Neural-network predictions for materials that may not exist (not calculations):

Compound & Symmetry & Case & Theory & Remark & Result \\
\hline
Rb$_5$Ni$_2$In$_5$Te$_{12}$O$_{48}$ & P-1 & - & ML-hybrid DFT (HSE06) & - & estimated lowest direct bandgap 2.65 eV \\
Cu$_5$Co$_2$Dy$_2$ & C2/m & - & ML-DFT (PBEsol) & 4f moments left out & magnetic moment 0.003 μB/atom \\
(0 0 1) CrAlGa$_{14}$O$_{24}$ surface & P1 & from the bulk band edges & ML-hybrid DFT (HSE06) & - & CBM depth below vacuum 3.83 eV \\
MgZn2S3 & Imm2 & Co on Mg's site, in the growth that favours it most & ML-r2SCAN with HSE06 band edges & further charges may be stable & defect formation energy of the +1 charge state for E$_F$ at the valence band edge -0.38 eV \\
BaMgSe$_2$O$_8$ & P-3 & - & ML-DFT (r2SCAN) & - & zero-point energy (ZPE) 72.3 meV/atom \\
Li$_2$NaPO$_4$ & Pmn2$_1$ & - & ML-DFT (r2SCAN) & - & electron DOS mass m$_{de}$ 0.55 m_0 \\
Ni$_5$GaAlTa$_3$Zr$_3$ & Imma & - & ML-DFT (r2SCAN) & - & volume per atom 15.6 Å³/atom \\
La$_{12}$H$_{16}$Cd$_5$Br$_2$N$_{28}$O$_2$ & P-1 & - & ML-r2SCAN + SOC & - & conduction-band spin-splitting constant α 0.0000 eV Å \\